Task: estimate the ML-DFT-r2SCAN result for La4ZnSn3 (Pmm2) (remark: probably metallic, and in good metals electrons carry most of the heat).
Answer: minimum lattice thermal conductivity 0.459 W/(m K)

Q: What does ML-DFT-r2SCAN give for DyAl6CdS9 (Imm2)?
A: The minimum lattice thermal conductivity is 0.733 W/(m K).

Task: estimate the ML-DFT-r2SCAN result for Ta8MnFeIr4Rh3 (R-3m) (remark: probably metallic, and in good metals electrons carry most of the heat).
Answer: minimum lattice thermal conductivity 0.828 W/(m K)

Task: estimate the ML-DFT-r2SCAN result for Er4Co3Ga (Pmm2) (remark: probably metallic, and in good metals electrons carry most of the heat).
Answer: minimum lattice thermal conductivity 0.497 W/(m K)

Q: What does ML-DFT-r2SCAN give for LaRh5 (P6/mmm) (remark: probably metallic, and in good metals electrons carry most of the heat)?
A: The minimum lattice thermal conductivity is 0.85 W/(m K).

Q: What does ML-DFT-r2SCAN give for Pt4AlPb2O (P-6m2) (remark: probably metallic, and in good metals electrons carry most of the heat)?
A: The minimum lattice thermal conductivity is 0.544 W/(m K).

Task: estimate the ML-r2SCAN+rVV10 result for Be3GaBi2 (C2/m) (remark: probably metallic, and in good metals electrons carry most of the heat).
Answer: minimum lattice thermal conductivity 0.467 W/(m K)

Q: What does ML-DFT-r2SCAN give for V5NiY4 (P4/mmm) (remark: probably metallic, and in good metals electrons carry most of the heat)?
A: The minimum lattice thermal conductivity is 0.750 W/(m K).